Estimates for ideal, clean interfaces

Fd-3m LiGa(110) on Fd-3m La2Hf2O7(110) by ML-r2SCAN+rVV10 (remark: this method failed a lab check: work of separation) -> ideal work of separation 0.8 J/m²